| compound | functional | remark | result |
|---|---|---|---|
| β-Ga$_{1.5}$Al$_{0.5}$O$_3$/β-Ga$_{0.75}$Al$_{1.25}$O$_3$ heterostructure (substrate: β-Ga$_2$O$_3$($\bar{2}$01)) | an ML model of a dielectric-dependent hybrid + SOC | this method failed a lab check | conduction band step from β-Al$_{0.5}$Ga$_{1.5}$O$_3$ to β-Al$_{1.25}$Ga$_{0.75}$O$_3$ 0.7 eV |
| Sr$_{0.5}$Ba$_{0.5}$HfO$_3$/strontium stannate heterostructure (substrate: LaInO$_3$(001)) | an ML model of a dielectric-dependent hybrid + SOC | this method failed a lab check | conduction band step from Ba$_{0.5}$Sr$_{0.5}$HfO$_3$ to SrSnO$_3$ -2.2 eV |